All results below come from a machine-learned surrogate that estimates what the named method would give; none is a calculation or measurement. Some random noise has been added.

Here the relaxed work of adhesion for the Ag(001)/Al-ended 211 MAX-type Ti2AlN(0001) interface with Cl at an areal density of 6.5 nm^-2 (remark: this method has passed no lab check, and failed one on pairs that react) is given by estimated r2SCAN+rVV10 as about 0.65 J/m2.
Our estimated HSE06 estimate of the neutral complex binding energy for a single Cd atom replacing Hf in the first coordination shell of a single Si atom replacing O in Hf0.5Zr0.5O2 in hafnia's polar orthorhombic form, with Hf and Zr in alternate (001) planes is 3.6 eV.
System: a complex of one Br atom in place of a host Se atom and interstitial Fe at nearest-neighbour separation in bulk 2H-WSe2; functional: estimated HSE06; neutral complex binding energy: 0.1 eV.
According to estimated HSE06, the binding energy (separated minus paired, all defects neutral) for As substituting for O as a nearest neighbour of Sn occupying one Ce site in fluorite CeO2 equals 3.7 eV.
When the Cr_Hf substitutional defect and Ca occupying one Hf site in adjacent positions in the monoclinic HfO2 lattice is treated with estimated HSE06, the pair binding energy (neutral charge states, negative if unbound) is about 1.38 eV.
For the relaxed work of adhesion of the V(110)/Ti5Si3(10-10) (Mn5Si3 structure) junction incorporating F at 11.9 atoms per nm² (remark: not checked against measurements), estimated r2SCAN yields 0.3 J/m².
Applied to a vacancy whose nearest neighbours include three C in Si (Fd-3m) with Ti at an interstitial site attached, estimated HSE06 gives the attachment energy (one extra neutral interstitial joining a neutral cluster, positive if bound) as 4.5 eV.
Estimated r2SCAN | an overlayer of Ir(111) on Ru-ended RuSi(111) (caesium chloride structure) with a sheet density of 9.1e14 Cl atoms per cm² at the buried interface (remark: not checked against measurements) | interfacial work of separation | 0.37 J/m2
Note that the estimated HSE06 binding energy (energy released when two neutral defects form a neutral pair) for S substituting for Se with an interstitial Sc atom as its nearest neighbour in ZnSe is 0.58 eV.
In the case of the C2SV cluster in germanium, the full dissociation energy (cost of separating the cluster into a vacancy and individual dopants, all neutral) from estimated HSE06 is 2.6 eV.
The estimated HSE06 pair binding energy (neutral charge states, negative if unbound) for Sn at a site normally held by Si and Hf at an interstitial site in adjacent positions in the SiGe, ordered as zinc blende (the real alloy is random) lattice is 0.1 eV.
The short answer is that the estimated r2SCAN segregation energy for Ge occupying one Si site where Mg2La meets Si(111) (remark: an idealized interface) is -0.5 eV.
The estimated r2SCAN segregation energy (best interface site versus semiconductor bulk, negative values favour pile-up) for the N_i defect at the buried interface of Cu (fcc)-covered Si(110) (remark: an idealized interface) is about -1.5 eV.
Method: estimated HSE06; property: sequential binding energy (energy with which the preformed neutral cluster holds one further neutral interstitial); structure: the Ru_i defect attached to a complex of one vacancy and one Mg on adjoining lattice sites in silicon; value: about 2.9 eV.
Estimated segregation energy (energy change on moving the dopant from inside the semiconductor to its most stable interface site) for substitutional Zn at the junction of Hf5Si3 (Mn5Si3 type) and Si(111) (remark: an idealized interface) (estimated r2SCAN): -1.7 eV.
Our estimated r2SCAN estimate of the relaxed adhesion energy (work per area to split the interface, minimized over which surface keeps the impurity) for the interface between RuAl(110) and orthorhombic perovskite-type YAlO3(100) containing C at 0.17 monolayer coverage (remark: not checked against measurements) is 1.5 J/m².
Estimated r2SCAN predicts the best-site segregation energy for the Ta_i defect at an interface site in the Ta2B/Si(110) stack (remark: an idealized interface) to be -2.6 eV.
In this work, the relaxed separation work (lower of the values for leaving the impurity on the film or on the substrate) for CuPd(110) on GeO2(110) (rutile structure) with a sheet density of 1.9e14 S atoms per cm² where the two meet (remark: not checked against measurements) at the estimated r2SCAN level is about 0.62 J/m2.
